(001) monoclinic Sc3Se4 surface [C2/m] by ML-r2SCAN+rVV10 -> work function 4.2 eV